# A fitted model's guesses for materials that may not exist

[ML-r2SCAN+U] monoclinic As3 Ga1 O9 (#12): static dielectric constant = 9.0
[ML-r2SCAN] amorphous (HfO2)0.494(Ta2O5)0.139(Nb2O5)0.127(ZrO2)0.241 (remark: a learned potential made the glass): DC dielectric constant = 20.2